At the ML-r2SCAN+rVV10 level, bilayer ScHBr2 (remark: this method failed a lab check) shows an ideal work of separation of 0.20 J/m2. According to ML-r²SCAN, K2 Mo1 O3 S1 (Cmcm, #63) (remark: without LO-TO splitting) has a maximum zone-center phonon frequency (no LO-TO splitting) of 945 cm-1. At the ML-HSE06 level, a zirconium atom occupying an yttrium lattice site (Zr_Y) in yttrium aluminium monoclinic (Y4Al2O9) (remark: further charges may be stable) shows a (0/−) charge transition level above the VBM of 5.6 eV. According to ML-r2SCAN+rVV10 with HSE06 band edges, the Pd(001)–Bi2O3(−101) (bismite structure) interface has a Schottky barrier to the conduction band of 1.9 eV. At the ML-r²SCAN level, amorphous Ni67Nb25Si8 oxide (remark: a learned potential made the glass) shows a total dielectric constant (electronic + ionic) of 15. According to an ML model of the study of a defect (r2SCAN, against HSE06's band edges), a chlorine interstitial (Cl_i) in Be1 N2 Si1 (Pna2_1, #33) (remark: further charges may be stable) has a defect formation energy for a midgap Fermi level, minimized over the allowed atomic chemical potentials of 8.7 eV. According to ML-r²SCAN, a PtSi3 gate on a-ZrO2 (remark: a learned potential made the glass; this method failed a lab check) has an effective work function (EWF) of 3.9 eV. According to ML-r²SCAN, a neutral vacancy on the oxygen sublattice (V_O) in ordered Ti0.75Zr0.25O2 (P-42m, #111) (O-rich) has a formation enthalpy of 4.8 eV. At the ML-r²SCAN level, Ag3 Ti1 (Pm-3m, #221) shows a direction-averaged coefficient of linear thermal expansion (CLTE) at 300 K of 16 ×10⁻⁶ K⁻¹. At the ML-r²SCAN level, a CuRe gate on a-HfO2 (remark: a learned potential made the glass; this method failed a lab check) shows an effective work function (EWF) of 4.0 eV. According to ML-HSE06, Al10 N7 Nb1 O9 Pt1 (P-3, #147) has an estimated energy gap of 2.5 eV. At the ML-r2SCAN+rVV10 level, Sr(111) on PdSi(011) (MnP structure) (remark: this method failed a lab check) shows a work of separation W_sep of 2.2 J/m2. At the ML-r2SCAN+rVV10 with HSE06 band edges level, I4/mmm SrO2(001) covered by Pm-3m VTc(110) (remark: this method failed a lab check) shows a Schottky barrier to the conduction band of 3.0 eV. At the ML-r²SCAN level, a-La0.7Ti0.21Nb0.09O1.7 (remark: a learned potential made the glass) shows a total dielectric constant (electronic + ionic) of 25. According to ML-HSE06 with spin–orbit coupling, the interface of Al0.9375Ga0.0625As0.6875P0.3125 with Al0.5625Ga0.4375As0.6875Sb0.3125, pseudomorphic on GaAs(001) (remark: this method failed a lab check) has a barrier height for holes going from Al0.9375Ga0.0625As0.6875P0.3125 to Al0.5625Ga0.4375As0.6875Sb0.3125 of -0.9 eV. At the ML-r2SCAN+rVV10 level, the V(110)–ZnO(11−20) (wurtzite structure) interface (remark: this method failed a lab check) shows a work of separation W_sep of 3.0 J/m2. At the ML model of an optimally tuned hybrid with spin-orbit coupling level, Ni1 O4 Ta1 (I4_1md, #109) shows an estimated energy gap of 1.8 eV. According to ML-r²SCAN, La4VOSe6 (P63mc) has an average LTC at 300 K excluding isotope scattering, from r2SCAN Boltzmann transport calculations of 0.7 W/m-K. According to ML-r2SCAN+rVV10, As1 Au1 I1 (P-1, #2) has an E_f of -0.1 eV atom⁻¹. At the ML-r2SCAN+rVV10 level, the Cr(110)–La2O3(0001) (A-type sesquioxide structure) interface (remark: this method failed a lab check) shows a work of separation W_sep of 1.7 J/m2. According to ML-r2SCAN+rVV10 with HSE06 band edges, CuZn(110) on LaScO3(010) (orthorhombic perovskite structure) has a Schottky barrier to the conduction band of 3.0 eV. At the ML-r²SCAN level, the (51-1) surface of Mg16Ge7MoO32 (C2/m) shows a γ_surf of 1.3 J/m2. At the ML-r2SCAN+rVV10 level, a-Ca0.59Zr0.23Sr0.18O1.23 (remark: a learned potential made the glass) shows a Young's modulus of 75 GPa. According to ML-r2SCAN+rVV10, Al1 C7 Na1 Y2 (P4_2/mcm, #132) has an estimated energy gap of 0.0 eV.